Surrogate-model predictions

Formula & Theory & Remark & Result \\
\hline
fcc platinum (110)/WC-type zirconium monotelluride (10-11) interface & ML-r2SCAN+rVV10 & - & separation work 4.47 J/m^2 \\
orthorhombic nickel monosilicide (011)/cubic calcium sulfide (100) interface & ML-r2SCAN+rVV10 & this method failed a lab check: work of separation & separation work 0.91 J/m^2 \\
hcp thallium (0001)/cubic MgAg (111) interface & ML-r2SCAN+rVV10 & - & separation work 1.35 J/m^2 \\
MAX-phase Ti2AlN (0001)/monoclinic Ba2Bi2O5 (100) interface & ML-r2SCAN+rVV10 & this method failed a lab check: work of separation & separation work 2.69 J/m^2 \\
fcc lead (110)/cubic ScNiSb (110) interface & ML-r2SCAN+rVV10 & this method failed a lab check: work of separation & separation work 1.37 J/m^2 \\
calcium (111) in contact with rock salt-structured barium oxide (110) & ML-r2SCAN+rVV10 & this method failed a lab check: a work of adhesion's change between two substrates & ideal work of separation (W_sep) 1.06 J/m^2 \\
monoclinic zirconium tritelluride (10-1)/cubic LaMg (110) interface & ML-r2SCAN+rVV10 & - & separation work 2.11 J/m^2 \\
tetragonal dihafnium silicide (211)/bcc tantalum (110) interface & ML-r2SCAN+rVV10 & - & separation work 4.62 J/m^2 \\
hexagonal AuSn (0001)/tantalum nitride (11-20) [P-62m] interface & ML-r2SCAN+rVV10 & - & separation work 1.16 J/m^2 \\
cubic gallium nitride (110)/tetragonal InGaSb2 (100) [zincblende (110)] interface & ML-r2SCAN+rVV10 & - & separation work 1.11 J/m^2 \\
chalcopyrite copper aluminum ditelluride (001)/cubic barium stannate (100) interface & ML-r2SCAN+rVV10 & - & separation work 0.59 J/m^2 \\
C2/m Nb2Se(100) on Pm-3m YZn(100) & ML-r2SCAN+rVV10 & - & separation work 2.28 J/m^2 \\
orthorhombic OsAs2 (101)/tin selenide (010) [Cmcm] interface & ML-r2SCAN+rVV10 & - & separation work 1.3 J/m^2 \\
A15 trichromium silicide (110)/CsCl-type NdCd (110) interface & ML-r2SCAN+rVV10 & - & separation work 3.42 J/m^2 \\
hexagonal holmium (10-10)/tetragonal titanium trialuminide (112) interface & ML-r2SCAN+rVV10 & - & separation work 2.61 J/m^2 \\
antimony (0001) in contact with molybdenum disilicide-structured tungsten disilicide (001) & ML-r2SCAN+rVV10 & this method has passed no lab check, and failed one on pairs that react & ideal work of separation (W_sep) 1.11 J/m^2 \\
ruthenium (0001) in contact with rock salt-structured lithium fluoride (110) & ML-r2SCAN+rVV10 & this method failed a lab check: a work of adhesion's change between two substrates & ideal work of separation (W_sep) 0.68 J/m^2 \\
cubic ceria (110)/cubic rubidium oxide (110) interface & ML-r2SCAN+rVV10 & - & separation work 1.11 J/m^2 \\
Tl(0001) on ZnF2(100) (rutile structure) & ML-r2SCAN+rVV10 & this method has passed no lab check, and failed one on pairs that react & ideal work of separation (W_sep) 0.42 J/m^2 \\
Pm-3n Mo3Ga(110) on Fm-3m KCl(110) & ML-r2SCAN+rVV10 & this method failed a lab check: work of separation & separation work 0.85 J/m^2 \\
tetragonal Cu2CdSiTe4 (103)/cubic silver chloride (100) interface & ML-r2SCAN+rVV10 & - & separation work 0.48 J/m^2 \\
tetragonal TiAlN2 (001) [rock salt (100)]/tetragonal tetrapalladium sulfide (110) interface & ML-r2SCAN+rVV10 & - & separation work 3.19 J/m^2 \\
pyrochlore bismuth ruthenate (111)/B2 VTc (111) interface & ML-r2SCAN+rVV10 & - & separation work 3.69 J/m^2 \\
B2 PrMg (100)/hexagonal Nb4AlC3 (0001) interface & ML-r2SCAN+rVV10 & - & separation work 2.77 J/m^2 \\
fluorite-type PtIn2 (111)/bcc tungsten (110) interface & ML-r2SCAN+rVV10 & - & separation work 2.79 J/m^2 \\
NaTl-type LiGa (110)/tetragonal tin (110) interface & ML-r2SCAN+rVV10 & - & separation work 1.17 J/m^2 \\
rhombohedral PdCoO2 (0001)/α-Pa (101) interface & ML-r2SCAN+rVV10 & - & separation work 6.14 J/m^2 \\
hexagonal terbium (10-10)/tantalum nitride (11-20) [P-6m2] interface & ML-r2SCAN+rVV10 & - & separation work 3.6 J/m^2 \\
monoclinic tantalum triselenide (10-2)/B2 YAg (110) interface & ML-r2SCAN+rVV10 & - & separation work 1.96 J/m^2 \\
Fd-3m LaNi2(111) on Pnma Ni3B(010) & ML-r2SCAN+rVV10 & - & separation work 3.69 J/m^2 \\
MAX-phase Ti2AlN (0001)/cubic YZn (100) interface & ML-r2SCAN+rVV10 & - & separation work 3.7 J/m^2 \\
tetragonal bismuth oxyselenide (101)/trigonal thulium oxysulfide (0001) interface & ML-r2SCAN+rVV10 & - & separation work 0.56 J/m^2 \\